ML-HSE06 gives amorphous Si62Al22Y16 oxide (remark: a learned potential made the glass) a predicted bandgap with tail states of 5.84 eV.